Neural-network predictions for known or invented materials.

Calculations on the Rb2CdSiSe4 (211) surface (space group I-42m) with ML-r2SCAN yield an ionization potential of 4.61 eV.
Calculations on a-La0.06C0.73H0.21 (2.224 g/cc) with ML-r2SCAN+rVV10 (remark: a learned potential made the glass) yield a formation energy of 0.20 eV/atom.
Calculations on bilayer Nb2MnS6 with ML-r2SCAN+rVV10 (remark: this method failed a lab check) yield a work of separation of 0.343 J/m².
With ML-r2SCAN with HSE06 band edges, we obtain for RhTe on ZnO(000-1) (remark: this method failed a lab check) an electron barrier of 1.40 eV.